ML-DFT (r2SCAN) gives Sc5In5Ni2Rh6 in P4/mmm a plasma frequency ωp of 3.34 eV.
ML-r2SCAN+rVV10 gives CaMg₂P₂ in C2 a formation energy per atom of -1.07 eV/atom.